Estimated by a model fitted to DFT

With ML-estimated r2SCAN+rVV10, we obtain for bcc tantalum(100) deposited on orthorhombic Ba2ZnAs2(010) (remark: this method failed a lab check: work of separation) a work of separation W_sep of 1.98 J m-2.